Machine-learning estimates for real and hypothetical materials (not first-principles results)

Crystal & Symmetry & Functional & E$_{f}$ [eV/atom] \\
\hline
Fe$_{3}$Ru$_{4}$Sn & P4/mmm, No. 123 & ML-r2SCAN & -0.02 \\